Predictions of a model fitted to DFT (not calculations):

Formula	Space group	Case	Method	Remark	Result
AgIn(CO3)2	P63/m	-	ML-r2SCAN+rVV10 shifted to the HSE06 gap	-	refractive index at 589 nm 1.8
In0.3125Ga0.6875As0.25Sb0.75–In0.1875Al0.25Ga0.5625As0.25Sb0.75 heterointerface, coherently strained to (001)-oriented GaSb	-	-	ML-HSE06 + SOC	-	predicted bandgap of In0.3125Ga0.6875As0.25Sb0.75 0.28 eV
CdIn	P4/nmm, #129	-	ML-DFT-r2SCAN	-	−ε_1/ε_2 at 633 nm 1.6
CoPrSeO6	C2/c	-	ML-r2SCAN+U	-	negative ratio of transverse to axial strain 0.32
La2Ir3ZnSn4	P-4m2, #115	-	ML-DFT-r2SCAN	-	ε″ (interband, 3 eV) 10
BaZr(SbO4)2	C2/m, #12	-	ML-DFT-r2SCAN	-	average ħω_LO 46 meV
cubic TiPtGe(110) covered by B2 YAg(100)	-	-	ML-r2SCAN+rVV10 with HSE06 band edges	this method failed a lab check	p-type SBH 0.6 eV
wolframite-type gallium orthoniobate	-	(111) face	ML-DFT-r2SCAN	-	predicted E_gap at the surface 3.3 eV
MgGa2Sn3Ge2Pd4	P4mm, #99	-	ML-DFT-r2SCAN	-	ε″ (interband, 0.75 eV) 64
ScGa2N3	Pmn21	-	ML-r2SCAN shifted to the HSE06 gap	-	refractive index n in the crystallographic c direction at λ = 589 nm 2.4
Mn2TeO	P-4m2	at 300 K	ML-DFT-r2SCAN	-	median mean free path of heat carriers 20 nm
SmZnCu7Pb	P63/mmc	-	ML-DFT-r2SCAN	-	stiffness matrix element C11 169 GPa
C8H8LiP3O3	P1, #1	-	ML-r2SCAN+rVV10	-	predicted minimum direct energy gap 4.0 eV
Ca2SnF8	Cmc2_1, #36	-	ML-DFT-HSE06	-	predicted minimum direct energy gap 7.2 eV
C17H17NF3	P2_1/m, #11	-	ML-r2SCAN+rVV10	-	DOS effective mass m_d* of the conduction band 6 m₀
Ag2MgGa2S5	Cm	-	ML-DFT-r2SCAN	-	F_vib(100 K) 32 meV atom⁻¹